Machine-learning estimates, not calculations

cubic BAs in F-43m, As_B-O_i complex; estimated HSE06 (remark: shallow levels aren't counted); ε(+1/0) measured down from the conduction band edge 0.72 eV